Rough figures, taken from calculations and perturbed at random

| Compound | Symmetry | System | Theory | Remark | Result |
|---|---|---|---|---|---|
| o-HfO₂ | #29 | Mg(Hf)–Mg(Hf) complex | approximate HSE06 | the host may rearrange around Mg_Hf–Mg_Hf(0); the host may rearrange around Mg_Hf(0) | binding energy E_b ((Mg(Hf)-Mg(Hf))[0] formed from Mg(Hf)[0] + Mg(Hf)[0], positive means attraction) 1.71 eV |
| beta-Ga₂O₃ | #12 | N(O)–N(O) complex | approximate HSE06 | - | (3+/2+) thermodynamic transition level above the valence band edge 1.13 eV |
| α-Al₂O₃ | - | Ca(Al)–Hᵢ complex | approximate HSE06 | - | binding energy E_b ((Ca(Al)-Hᵢ)[+] formed from Ca(Al)[0] + Hᵢ[+], positive means attraction) 0.18 eV |
| wurtzite GaN | - | Al(Ga)–Be(Ga) complex | approximate HSE06 | - | binding energy E_b ((Al(Ga)-Be(Ga))[-] formed from Al(Ga)[0] + Be(Ga)[-], positive means attraction) -0.03 eV |
| 3C-SiC | F-43m | N on C's site next to a vacancy of C | approximate HSE06 | - | binding energy E_b ((N(C)-V(C))[0] formed from N(C)[+] + V(C)[0] + e⁻, positive means attraction) 0.71 eV |
| Si | #227 | vanadium interstitial migration, diamond-cubic, +2 charge state, unpaired electrons: 3 | approximate r2SCAN | - | migration barrier for 3D diffusion 1.49 eV |
| w-AlN | - | B(Al)–Si(Al) complex | approximate HSE06 | - | binding energy E_b ((B(Al)-Si(Al))[+] formed from B(Al)[0] + Si(Al)[+], positive means attraction) 0.14 eV |
| HfZrO4 | Pc | W migration by the interstitial mechanism, ordered ferroelectric, charge +2 | approximate r2SCAN | - | barrier to migration in the [0 0 1] direction 2.25 eV |